Machine-learning estimates, not calculations

Fm-3m InTe(111) on Pm-3m Cu3Au(100) by surrogate r2SCAN+rVV10 -> work of separation 1.7 J/m²
hexagonal Ti$_5$Si$_3$(10$\bar{1}$0)/orthorhombic OsP$_2$(010) by surrogate r2SCAN+rVV10 (remark: this method failed a lab check: work of separation) -> work of separation 3.8 J/m²
orthorhombic BaPd(010)/monoclinic BaBiO$_3$(111) by surrogate r2SCAN+rVV10 (remark: this method failed a lab check: work of separation) -> work of separation 1.86 J/m²
interface between Fe(110) and TiAl-terminated Ti$_3$AlC(001) by surrogate r2SCAN+rVV10 (remark: this method has passed no lab check, and failed one on pairs that react) -> work of separation 3.77 J/m²
hexagonal BaAg$_5$(0001)/tetragonal CoPt(001) by surrogate r2SCAN+rVV10 -> work of separation 2.62 J/m²
hexagonal Nb$_2$AlC(10$\bar{1}$0)/tetragonal Ca$_4$Sb$_2$O(001) by surrogate r2SCAN+rVV10 (remark: this method failed a lab check: work of separation) -> work of separation 1.23 J/m²
cubic ScPd$_3$(100)/cubic BaSnO$_3$(110) by surrogate r2SCAN+rVV10 (remark: this method failed a lab check: work of separation) -> work of separation 2.34 J/m²
interface between K(110) and TiSi-terminated Ti$_5$Si$_3$(0001) by surrogate r2SCAN+rVV10 (remark: this method has passed no lab check, and failed one on pairs that react) -> work of separation 0.97 J/m²
P63/mmc AlTi4N3(0001) on P63/mmc PdTe(0001) by surrogate r2SCAN+rVV10 -> work of separation 3.62 J/m²
cubic SmRh(110)/cubic LaBi(100) by surrogate r2SCAN+rVV10 -> work of separation 1.54 J/m²
tetragonal Pd$_4$Se(001)/rhombohedral SnSb$_2$Te$_4$(0001) by surrogate r2SCAN+rVV10 (remark: this method failed a lab check: work of separation) -> work of separation 1.88 J/m²
cubic ZnSe(110)/trigonal SrMg$_2$Bi$_2$(0001) by surrogate r2SCAN+rVV10 -> work of separation 0.63 J/m²
orthorhombic Ca$_2$Ge(011)/cubic BeSe(110) by surrogate r2SCAN+rVV10 -> work of separation 0.84 J/m²
tetragonal TiAl(001)/orthorhombic Ru$_4$Si$_3$(001) by surrogate r2SCAN+rVV10 -> work of separation 4.76 J/m²
interface between Cu(001) and PdCoO$_2$(01$\bar{1}$2) by surrogate r2SCAN+rVV10 (remark: this method has passed no lab check, and failed one on pairs that react) -> work of separation 2.28 J/m²
cubic CuS$_2$(110)/cubic KMgF$_3$(110) by surrogate r2SCAN+rVV10 (remark: this method failed a lab check: work of separation) -> work of separation 0.63 J/m²
cubic Ir(100)/monoclinic TaTe$_2$(20$\bar{1}$) by surrogate r2SCAN+rVV10 -> work of separation 1.84 J/m²
trigonal Ni$_2$In$_3$(0001)/tetragonal BaTe$_2$(100) by surrogate r2SCAN+rVV10 (remark: this method failed a lab check: work of separation) -> work of separation 1.1 J/m²
tetragonal CaWO$_4$(112)/trigonal SiO$_2$(01$\bar{1}$1) by surrogate r2SCAN+rVV10 -> work of separation 1.33 J/m²
orthorhombic YAlO$_3$(100)/tetragonal GeO$_2$(110) by surrogate r2SCAN+rVV10 -> work of separation 0.96 J/m²
interface between Zn(0001) and V$_2$O$_5$(001) by surrogate r2SCAN+rVV10 (remark: this method failed a lab check: a work of adhesion's change between two substrates) -> work of separation 0.66 J/m²
cubic Nb(100)/rhombohedral MgTiO$_3$(01$\bar{1}$2) by surrogate r2SCAN+rVV10 (remark: this method failed a lab check: work of separation) -> work of separation 2.22 J/m²
hexagonal Ti(0001)/cubic HfN(100) by surrogate r2SCAN+rVV10 -> work of separation 3.71 J/m²
trigonal Zr$_5$Te$_6$(10$\bar{1}$0)/cubic Pt(100) by surrogate r2SCAN+rVV10 -> work of separation 3.52 J/m²
hexagonal Nb$_3$S$_4$(10$\bar{1}$0)/trigonal HfSe$_2$(0001) by surrogate r2SCAN+rVV10 (remark: this method failed a lab check: work of separation) -> work of separation 1.04 J/m²
tetragonal BaO$_2$(001)/orthorhombic SiSe$_2$(010) by surrogate r2SCAN+rVV10 -> work of separation 0.26 J/m²
orthorhombic BaTiO$_3$(010)/hexagonal SrIn$_2$P$_2$(10$\bar{1}$0) by surrogate r2SCAN+rVV10 -> work of separation 0.63 J/m²
cubic MgS(100)/cubic BaS(100) by surrogate r2SCAN+rVV10 -> work of separation 0.44 J/m²
cubic LaZn(110)/orthorhombic ZrO$_2$(110) by surrogate r2SCAN+rVV10 (remark: this method failed a lab check: work of separation) -> work of separation 2.68 J/m²
interface between CuAu(101) and LaAlO$_3$(10$\bar{1}$4) by surrogate r2SCAN+rVV10 (remark: this method failed a lab check: a work of adhesion's change between two substrates) -> work of separation 1.18 J/m²
I4/mcm Mo5Ge3(110) on Fm-3m NbC(100) by surrogate r2SCAN+rVV10 -> work of separation 2.58 J/m²
orthorhombic Ir$_2$Si(010)/hexagonal Hf$_5$Ge$_3$(10$\bar{1}$0) by surrogate r2SCAN+rVV10 -> work of separation 5.36 J/m²